Surrogate-model predictions

{"formula": "NbPd₃ (101)/Pd₁₃Te₃ (111) interface", "xc": "ML-predicted r2SCAN+rVV10", "work of separation [J/m²]": 4.85}
{"formula": "CaWO₄ (112) (scheelite type) covered by Ni (111)", "xc": "ML-predicted r2SCAN+rVV10", "remark": "this method failed a lab check: a work of adhesion's change between two substrates", "work of separation [J/m²]": 0.92}
{"formula": "B₁₃C₂ (01-12)/Ti₅Si₃ (10-10) interface", "xc": "ML-predicted r2SCAN+rVV10", "work of separation [J/m²]": 4.68}
{"formula": "ZrS (001)/Sn₂S₃ (001) interface", "xc": "ML-predicted r2SCAN+rVV10", "remark": "this method failed a lab check: work of separation", "work of separation [J/m²]": 0.68}
{"formula": "TiAl₃ (001)/K₂Se₃ (010) interface", "xc": "ML-predicted r2SCAN+rVV10", "remark": "this method failed a lab check: work of separation", "work of separation [J/m²]": 2.31}
{"formula": "ScRh₃ (110)/perovskite CaSnO₃ (010) interface", "xc": "ML-predicted r2SCAN+rVV10", "remark": "this method failed a lab check: work of separation", "work of separation [J/m²]": 2.71}
{"formula": "Nb (111)/Li₃Sb (111) interface", "xc": "ML-predicted r2SCAN+rVV10", "remark": "this method failed a lab check: work of separation", "work of separation [J/m²]": 1.81}
{"formula": "HfTe₃ (001)/Ca₃Ti₂O₇ (100) interface", "xc": "ML-predicted r2SCAN+rVV10", "remark": "this method failed a lab check: work of separation", "work of separation [J/m²]": 0.47}
{"formula": "P63/mmc AuSn(10-10) on P-3m1 HfTe2(0001)", "xc": "ML-predicted r2SCAN+rVV10", "work of separation [J/m²]": 0.44}
{"formula": "LuPd (100)/Sr₃GeO (100) interface", "xc": "ML-predicted r2SCAN+rVV10", "remark": "this method failed a lab check: work of separation", "work of separation [J/m²]": 1.39}
{"formula": "Nb₃Si (100)/KCl (100) interface", "xc": "ML-predicted r2SCAN+rVV10", "remark": "this method failed a lab check: work of separation", "work of separation [J/m²]": 0.66}
{"formula": "Pb (100)/ferroelectric orthorhombic HfO₂ (100) interface", "xc": "ML-predicted r2SCAN+rVV10", "remark": "this method failed a lab check: work of separation", "work of separation [J/m²]": 0.47}
{"formula": "PtIn₂ (111)/SrMg₂As₂ (0001) interface", "xc": "ML-predicted r2SCAN+rVV10", "remark": "this method failed a lab check: work of separation", "work of separation [J/m²]": 1.57}
{"formula": "Im-3m K(100) on Pnma YScO3(100)", "xc": "ML-predicted r2SCAN+rVV10", "remark": "this method failed a lab check: work of separation", "work of separation [J/m²]": 0.54}
{"formula": "FeP₂ (010)/Si₂N₂O (110) interface", "xc": "ML-predicted r2SCAN+rVV10", "work of separation [J/m²]": 2.18}
{"formula": "VSi-terminated V₃Si (001) (A15 type) covered by Ag (111)", "xc": "ML-predicted r2SCAN+rVV10", "remark": "this method has passed no lab check, and failed one on pairs that react", "work of separation [J/m²]": 2.61}
{"formula": "PtAl (100)/IrO₂ (110) interface", "xc": "ML-predicted r2SCAN+rVV10", "work of separation [J/m²]": 2.4}
{"formula": "Tb (10-11)/Ca₄P₂O (001) interface", "xc": "ML-predicted r2SCAN+rVV10", "remark": "this method failed a lab check: work of separation", "work of separation [J/m²]": 1.25}
{"formula": "FeNi₃ (100)/TiSe (10-10) interface", "xc": "ML-predicted r2SCAN+rVV10", "work of separation [J/m²]": 3.28}
{"formula": "P-4m2 Ga2AsP(100) [zincblende (110)] on Fm-3m CaF2(110)", "xc": "ML-predicted r2SCAN+rVV10", "work of separation [J/m²]": 0.87}
{"formula": "YNi₂ (111)/NbAs₂ (10-1) interface", "xc": "ML-predicted r2SCAN+rVV10", "work of separation [J/m²]": 2.86}
{"formula": "Al (111)/NiSi (111) interface", "xc": "ML-predicted r2SCAN+rVV10", "work of separation [J/m²]": 3.06}
{"formula": "Cu₂ZnGeSe₄ (001)/monoclinic Al₂O₃ (100) interface", "xc": "ML-predicted r2SCAN+rVV10", "work of separation [J/m²]": 0.43}
{"formula": "Cu (111)/LaCd (100) interface", "xc": "ML-predicted r2SCAN+rVV10", "work of separation [J/m²]": 2.55}
{"formula": "I4/mcm Mo5Ge3(101) on Im-3m Li(110)", "xc": "ML-predicted r2SCAN+rVV10", "work of separation [J/m²]": 2.17}
{"formula": "YGa₂ (11-20)/InSe (0001) (P6₃/mmc) interface", "xc": "ML-predicted r2SCAN+rVV10", "remark": "this method failed a lab check: work of separation", "work of separation [J/m²]": 0.48}
{"formula": "ScSe (100)/Sr₂TiO₄ (001) interface", "xc": "ML-predicted r2SCAN+rVV10", "remark": "this method failed a lab check: work of separation", "work of separation [J/m²]": 1.66}
{"formula": "Ti₂GaC (0001)/SrZnO₂ (100) interface", "xc": "ML-predicted r2SCAN+rVV10", "remark": "this method failed a lab check: work of separation", "work of separation [J/m²]": 2.56}
{"formula": "Pm-3m Ca3PN(100) on Cmcm SnSe(010)", "xc": "ML-predicted r2SCAN+rVV10", "work of separation [J/m²]": 0.9}
{"formula": "Li(110) on LiAlO2(100) (γ-LiAlO2 structure)", "xc": "ML-predicted r2SCAN+rVV10", "remark": "this method failed a lab check: a work of adhesion's change between two substrates", "work of separation [J/m²]": 0.48}
{"formula": "Cr (110)/CuSe₂ (101) interface", "xc": "ML-predicted r2SCAN+rVV10", "work of separation [J/m²]": 3.56}
{"formula": "Pnma Pt2Ge3(100) on I4/mmm MoSi2(110)", "xc": "ML-predicted r2SCAN+rVV10", "work of separation [J/m²]": 2.97}